| formula | symmetry | functional | result |
|---|---|---|---|
| MnTa4O12 | P1 | ML-r2SCAN+U | transverse sound velocity 3.2 km/s |
| ZnGa2SiN4 | I-42m | ML-r2SCAN+rVV10 | ΔE to next CB 1.6 eV |